Surrogate-model predictions

{"compound": "TiO2(100) [P42/mnm] grown on BaBiO3(111)", "method": "ML-predicted r²SCAN+rVV10", "work of separation [J/m^2]": 1.45}
{"compound": "P63/m Ti3Se4(10-10) on F-43m AlSb(110)", "method": "ML-predicted r²SCAN+rVV10", "remark": "this method failed a lab check: work of separation", "work of separation [J/m^2]": 0.8}
{"compound": "Os(0001)/Ta-ended TaN(0001) (ε-TaN structure) stack", "method": "ML-predicted r²SCAN+rVV10", "remark": "this method has passed no lab check, and failed one on pairs that react", "work of separation [J/m^2]": 6.62}
{"compound": "TaNi3(010) grown on Ti2C(110)", "method": "ML-predicted r²SCAN+rVV10", "work of separation [J/m^2]": 4.91}
{"compound": "A15 W(100) grown on Na(110)", "method": "ML-predicted r²SCAN+rVV10", "work of separation [J/m^2]": 1.66}
{"compound": "RuB2(110) grown on TiAl(110)", "method": "ML-predicted r²SCAN+rVV10", "work of separation [J/m^2]": 3.92}
{"compound": "cubic GeTe(110) grown on LiI(110)", "method": "ML-predicted r²SCAN+rVV10", "work of separation [J/m^2]": 0.49}
{"compound": "LaSb(100) grown on Rb2S(110)", "method": "ML-predicted r²SCAN+rVV10", "remark": "this method failed a lab check: work of separation", "work of separation [J/m^2]": 0.51}
{"compound": "Tm(0001) grown on CoGa(110)", "method": "ML-predicted r²SCAN+rVV10", "work of separation [J/m^2]": 3.49}
{"compound": "HfTe2(0001) grown on DyH2(111)", "method": "ML-predicted r²SCAN+rVV10", "work of separation [J/m^2]": 0.9}
{"compound": "Cmcm YGe3(010) on C2/m Ni3Sn4(001)", "method": "ML-predicted r²SCAN+rVV10", "work of separation [J/m^2]": 2.16}
{"compound": "P43212 Cu2S(101) on I-42d MgGeP2(001)", "method": "ML-predicted r²SCAN+rVV10", "work of separation [J/m^2]": 0.92}
{"compound": "Cr2AlC(10-10) grown on YGa2(10-11)", "method": "ML-predicted r²SCAN+rVV10", "work of separation [J/m^2]": 1.97}
{"compound": "Tl(0001)/Sn-ended SrSnO3(010) (orthorhombic perovskite structure) stack", "method": "ML-predicted r²SCAN+rVV10", "remark": "this method failed a lab check: a work of adhesion's change between two substrates", "work of separation [J/m^2]": 0.94}
{"compound": "Ag(100) grown on TaSi2(10-11)", "method": "ML-predicted r²SCAN+rVV10", "work of separation [J/m^2]": 2.18}
{"compound": "SrAs(10-10) grown on TiS3(001)", "method": "ML-predicted r²SCAN+rVV10", "work of separation [J/m^2]": 0.87}